# Neural-network predictions for materials that may not exist (not simulated directly)

ML-DFT-r2SCAN predicts that amorphous Ni68P23Si9 (remark: a learned potential made the glass) has a formation energy of -0.40 eV/atom.